Estimated by a model fitted to DFT

- wurtzite AlN (P63mc), Fe on Al's site next to a vacancy of Al: surrogate HSE06 hybrid DFT pair binding energy for Fe_{Al} (q = 0) + V_{Al} (q = 0) → (Fe_{Al}–V_{Al}) (q = 0) (positive if bound) 0.27 eV
- zinc-blende SiGe, gallium-niobium pair (Ga_{Ge}–Nb_{Si}), compositionally ordered alloy: ML-predicted HSE06 hybrid DFT pair binding energy for n-type limit, E_F = E_c (positive if bound) 0.03 eV
- alpha-aluminum oxide (R-3c), boron-zinc pair (B_{Al}–Zn_{Al}): surrogate HSE06 hybrid DFT pair binding energy for B_{Al} (q = +1) + Zn_{Al} (q = +1) → (B_{Al}–Zn_{Al}) (q = +2) (positive if bound) 0.29 eV
- 4H-silicon carbide, fluorine-sulfur pair (F_{C}–S_{Si}): ML-estimated HSE06 hybrid DFT pair binding energy for F_{C} (q = +1) + S_{Si} (q = +1) → (F_{C}–S_{Si}) (q = +2) (positive if bound) 1.54 eV